Estimated by a model fitted to DFT

When Pm-3m MgPd(110) on I4/m Ti5Te4(100) is calculated with ML-estimated r²SCAN+rVV10, the work of separation is 0.8 J/m².
We ran ML-estimated r²SCAN+rVV10 on the tetragonal YSi$_2$(103)/Zr$_3$O(0001) interface and found that its work of separation is 3.2 J/m².
We ran ML-estimated r²SCAN+rVV10 on a film of Ag(001) on RhSi(001) (FeSi structure) (remark: this method has passed no lab check, and failed one on pairs that react) and found that its work of separation is 2.1 J/m².
When a R3̄ Mo₃Te₄(101̄1)/P4/mmm K₂PtCl₄(001) stack is calculated with ML-estimated r²SCAN+rVV10 (remark: this method failed a lab check: work of separation), the work of separation is 0.4 J/m².
When the Nb$_4$N$_5$(100)/InP(111)B interface is calculated with ML-estimated r²SCAN+rVV10 (remark: this method failed a lab check: work of separation), the work of separation is 1.9 J/m².
When the bcc W(111)/Hf$_5$Te$_4$(100) interface is calculated with ML-estimated r²SCAN+rVV10, the work of separation is 2.8 J/m².
We ran ML-estimated r²SCAN+rVV10 on a film of Al$_3$Sc(111) on TiC(110) (rock salt structure) (remark: this method has passed no lab check, and failed one on pairs that react) and found that its work of separation is 4 J/m².
When P63mc CdSe(11-20) on Pnma Sr3GeO(010) is calculated with ML-estimated r²SCAN+rVV10, the work of separation is 1.2 J/m².
When Fm-3m Ir2P(110) on P21/m PbTi3O7(100) is calculated with ML-estimated r²SCAN+rVV10 (remark: this method failed a lab check: work of separation), the work of separation is 0.9 J/m².
When the hexagonal CuAlO$_2$(11$\bar{2}$0)/hexagonal MoS$_2$(0001) interface is calculated with ML-estimated r²SCAN+rVV10, the work of separation is 0.5 J/m².
When the MgO(100)/tetragonal GeO$_2$(100) interface is calculated with ML-estimated r²SCAN+rVV10, the work of separation is 0.8 J/m².
When Fm-3m Pt(111) on P-6m2 MoP(0001) is calculated with ML-estimated r²SCAN+rVV10, the work of separation is 5.4 J/m².